ML-r2SCAN predicts that Dy2O2Te (space group P-3m1) has a mean lattice thermal conductivity with one isotope of each element at 300 K by the Boltzmann equation in r2SCAN of 10.4 W/(m K).